Estimates from a network trained on simulations for known or invented materials.

With ML-DFT (r2SCAN), we obtain for Zr6Mn4C2N (space group P2_1, monoclinic) an αV/3 at 300 K of 8 ×10⁻⁶ K⁻¹.

With ML-DFT (r2SCAN), we obtain for NbON (space group P2_1/c, monoclinic) an αV/3 at 300 K of 5 ×10⁻⁶ K⁻¹.

Calculations on ordered In0.5Ga0.5Zr (space group Cmcm, orthorhombic) with ML-r2SCAN, quasi-harmonic to first order yield a r²SCAN orientation-averaged coefficient of linear thermal expansion at 300 K of 10 ×10⁻⁶ K⁻¹.

Calculations on VCo2Au (space group R-3m, rhombohedral) with ML-r2SCAN, quasi-harmonic to first order yield a r²SCAN orientation-averaged coefficient of linear thermal expansion at 300 K of 13 ×10⁻⁶ K⁻¹.

Calculations on La7Pt4Au (space group Cm, monoclinic) with ML-DFT (r2SCAN) yield an αV/3 at 300 K of 11 ×10⁻⁶ K⁻¹.

Calculations on Zr3GaN (space group Cmcm, orthorhombic) with ML-r2SCAN, quasi-harmonic to first order yield a r²SCAN orientation-averaged coefficient of linear thermal expansion at 300 K of 7 ×10⁻⁶ K⁻¹.

With ML-DFT (r2SCAN), we obtain for Ho3AlO6 (space group R-3) an αV/3 at 300 K of 6 ×10⁻⁶ K⁻¹.

Calculations on Sc3TiZn3Pt13 (space group Cmmm, orthorhombic) with ML-r2SCAN, quasi-harmonic to first order yield a r²SCAN orientation-averaged coefficient of linear thermal expansion at 300 K of 10 ×10⁻⁶ K⁻¹.

With ML-DFT (r2SCAN), we obtain for Ir3NiGe8 (space group Pm-3m, cubic) an αV/3 at 300 K of 10 ×10⁻⁶ K⁻¹.

With ML-r2SCAN+U, we obtain for Zr2O3S (space group Pm, monoclinic) an αV/3 at 300 K of 7 ×10⁻⁶ K⁻¹.

With ML-DFT (r2SCAN), we obtain for Na2O (space group Fm-3m, cubic) an αV/3 at 300 K of 25 ×10⁻⁶ K⁻¹.

With ML-r2SCAN, quasi-harmonic to first order, we obtain for ordered Ge0.1875Si0.8125 (space group P1, triclinic) a r²SCAN orientation-averaged coefficient of linear thermal expansion at 300 K of 4 ×10⁻⁶ K⁻¹.

Calculations on MgSnP2 (space group Pca2_1, orthorhombic) with ML-DFT (r2SCAN) yield an αV/3 at 300 K of 5 ×10⁻⁶ K⁻¹.

Calculations on BaAgO2 (space group Pnma) with ML-DFT (r2SCAN) yield an αV/3 at 300 K of 15 ×10⁻⁶ K⁻¹.

Calculations on SiSO4 (space group P21) with ML-r2SCAN+rVV10, quasi-harmonic to first order yield a r²SCAN orientation-averaged coefficient of linear thermal expansion at 300 K of 17 ×10⁻⁶ K⁻¹.

With ML-DFT (r2SCAN), we obtain for Zr2C (space group Pbcn, orthorhombic) an αV/3 at 300 K of 5 ×10⁻⁶ K⁻¹.